monoclinic Ta2Te3 (20-1)/trirutile-type MgTa2O6 (101); ML-r²SCAN+rVV10; shortest nearest-neighbor distance across the interface 3.01 angstrom
orthorhombic Ge2ON2 (110)/orthorhombic MoO3 (100); ML-r²SCAN+rVV10; shortest nearest-neighbor distance across the interface 1.97 angstrom
Pm-3m TmIn3(111) on Fm-3m LiF(100); ML-r²SCAN+rVV10; shortest nearest-neighbor distance across the interface 2.53 angstrom
orthorhombic Ca2Sn (100)/β-Mg2Si (110), coincidence cell 2; ML-r²SCAN+rVV10; shortest nearest-neighbor distance across the interface 2.84 angstrom